Estimates for ideal, clean interfaces

{"compound": "hexagonal Ti (0001) on an orthorhombic Ru2Si (010) substrate", "method": "surrogate r2SCAN+rVV10", "W_sep [J m⁻²]": 5.51}
{"compound": "cubic Nb3Ge (110) on an orthorhombic MoGe2 (101) substrate", "method": "surrogate r2SCAN+rVV10", "W_sep [J m⁻²]": 4.06}
{"compound": "Pm-3m PdCu3(100) on P4/mbm Hf3Si2(100)", "method": "surrogate r2SCAN+rVV10", "W_sep [J m⁻²]": 4.13}
{"compound": "Cmcm NiB(010) on R-3m Bi2Te2S(0001)", "method": "surrogate r2SCAN+rVV10", "remark": "this method failed a lab check: work of separation", "W_sep [J m⁻²]": 0.68}
{"compound": "interface between Sn (100) and HfSi (111) (FeB structure)", "method": "surrogate r2SCAN+rVV10", "remark": "this method has passed no lab check, and failed one on pairs that react", "W_sep [J m⁻²]": 1.62}
{"compound": "hexagonal PdTe (10-10) on a C49 ZrSi2 (021) substrate", "method": "surrogate r2SCAN+rVV10", "W_sep [J m⁻²]": 1.5}
{"compound": "I-42d AgGaS2(101) on Fd-3m ZnGa2O4(100)", "method": "surrogate r2SCAN+rVV10", "W_sep [J m⁻²]": 1.32}
{"compound": "P21/m MoTe2(001) on Imma BaAg2(121)", "method": "surrogate r2SCAN+rVV10", "W_sep [J m⁻²]": 0.97}
{"compound": "R-3 YI3(0001) on Fm-3m NaCl(100)", "method": "surrogate r2SCAN+rVV10", "W_sep [J m⁻²]": 0.16}
{"compound": "I41md NbP(103) on I41/amd YSi2(103)", "method": "surrogate r2SCAN+rVV10", "W_sep [J m⁻²]": 1.97}
{"compound": "rutile-type IrO2 (110) on a trigonal MgBr2 (0001) substrate", "method": "surrogate r2SCAN+rVV10", "remark": "this method failed a lab check: work of separation", "W_sep [J m⁻²]": 0.33}
{"compound": "hexagonal Nb2GaC (10-10) on a zircon-type YVO4 (100) substrate", "method": "surrogate r2SCAN+rVV10", "remark": "this method failed a lab check: work of separation", "W_sep [J m⁻²]": 0.79}